Task: estimate the ML-DFT-r2SCAN result for BaCaPt2Ga4 (Amm2).
Answer: K0 63 GPa

Task: estimate the ML-r2SCAN+U result for tetragonal In2Zn2Sr6S7O7 (I4mm).
Answer: K0 69 GPa

Q: What does ML-DFT-r2SCAN give for Ba3Mn6Ag2Te2O17 (P-3m1)?
A: The K0 is 96 GPa.

Task: estimate the ML-r2SCAN+rVV10 result for B2PS (P-3m1).
Answer: K0 68 GPa

Task: estimate the ML-DFT-r2SCAN result for orthorhombic Al2SrSe4 (Pnma).
Answer: K0 48.3 GPa

Task: estimate the ML-DFT-r2SCAN result for monoclinic AgTc4Zn8Li3O24 (P2_1).
Answer: K0 63 GPa

Task: estimate the ML-DFT-r2SCAN result for Mn4GeSe2 (I4/mmm).
Answer: K0 22.8 GPa

Task: estimate the ML-DFT-r2SCAN result for trigonal Mn2Hf9Si7C4 (P-3m1).
Answer: K0 163 GPa

Q: What does ML-r2SCAN+rVV10 give for tetragonal GaRbTe2 (I-42d)?
A: The K0 is 21.4 GPa.

Task: estimate the ML-r2SCAN+rVV10 result for rhombohedral Sr10Ra3Ba2P10 (R3).
Answer: K0 37.1 GPa

Task: estimate the ML-DFT-r2SCAN result for La2IrCu3 (Pmmn).
Answer: K0 82 GPa

Q: What does ML-r2SCAN+rVV10 give for tetragonal PdP (I4mm)?
A: The K0 is 138 GPa.